This document contains no calculations or measurements, only machine-learned estimates of what each named method would give. Some random noise has been added.

We consider a layer of Sb(0001) on a substrate of C-ended ζ-Fe2N-type W2C(110) with 1.88 ML of H sandwiched between them (remark: this method has passed no lab check, and failed one on pairs that react), for which the ML-r2SCAN+rVV10 interfacial work of separation (both surfaces relaxed, impurity retained by the one that binds it more strongly) is 0.5 J/m².
ML-r2SCAN work of separation after relaxation for Pt(111) in contact with corundum-type Al2O3(0001) across an interface containing B at a dose of 1.2e15 cm^-2 (remark: not checked against measurements): about 1.04 J/m².
The defect-pair binding energy (all species neutral, positive for attraction) obtained with ML-HSE06 for a complex of an extra Li atom on the monolayer and an adsorbed C atom at nearest-neighbour separation in monolayer MoS2 is about 1.88 eV.
If ML-HSE06 is used for substitutional La and substitutional Sr on neighbouring sites in silicon, the resulting binding energy (cost of moving the two defects far apart, all species neutral) is 2.0 eV.
In the ML-HSE06 description of one Sb atom in place of a host O atom as a nearest neighbour of Mg on the Al sublattice in LaAlO3, the neutral complex binding energy is 0.84 eV.
In the ML-HSE06 description of La at a site normally held by B immediately neighbouring interstitial Cu in BN (P63/mmc) (remark: all defects neutral), the defect-defect binding energy is 2.22 eV.
Within ML-HSE06, the defect binding energy (pair and separate parts all uncharged, positive means bound) for an extra Na atom between lattice sites as a nearest neighbour of interstitial Zn in zinc-blende ZnS comes to about 0.3 eV.
Modelling Zn at a site normally held by Si where ErAs meets Si(001) (remark: an idealized interface) with ML-r2SCAN, one finds that the segregation energy per atom (most stable interface position minus a position inside the semiconductor) is -1.83 eV.
The ML-r2SCAN functional places the relaxed work of separation (impurity left on the energetically preferred surface) for the Co(0001)/Al-ended LiAlO2(101) (γ-LiAlO2 structure) stack with H at 0.38 monolayer coverage between the layers (remark: not checked against measurements) at 1.1 J/m2.
The defect binding energy (pair and separate parts all uncharged, positive means bound) that ML-HSE06 assigns to Au at an interstitial site paired with substitutional B on the Cd site at nearest-neighbour distance in zinc-blende CdTe is 1.1 eV.
For AlAs containing interstitial S and S substituting for As as nearest neighbours, ML-HSE06 gives the defect-pair binding energy (all species neutral, positive for attraction) as 1.1 eV.
For a system consisting of RhGa on Si(001) with the B-on-Si substitution at the interface (remark: an idealized interface), the ML-r2SCAN bulk-to-interface segregation energy is -0.5 eV.
ML-r2SCAN+rVV10 | Al3Sc(111) on TaN(001) (rock salt structure) with 7.6 Cl atoms per square nanometre where the two meet (remark: this method has passed no lab check, and failed one on pairs that react) | relaxed separation energy per unit area | about 1.0 J/m²
Within ML-HSE06, the defect-pair binding energy (all species neutral, positive for attraction) for the Si vacancy with an interstitial Mn atom as its nearest neighbour in SiGe comes to about 2.92 eV.
Turning to a single C interstitial at the interface that Si(110) forms with PtSn4 (remark: an idealized interface), the ML-r2SCAN segregation energy amounts to about -1.8 eV.
[ML-HSE06] The neutral complex binding energy for interstitial S immediately neighbouring an interstitial O atom in silicon is 0.6 eV.
The predicted bulk-to-interface segregation energy for the N interstitial in the interfacial region of HfSi2 (C49)/Ge(001) (remark: an idealized interface), using ML-r2SCAN, is -3.0 eV.
Next is interstitial Cu at the interface between Ti3Rh5 and Si(111) (remark: an idealized interface), where ML-r2SCAN puts the segregation energy (energy change on moving the dopant from inside the semiconductor to its most stable interface site) at -1.3 eV.
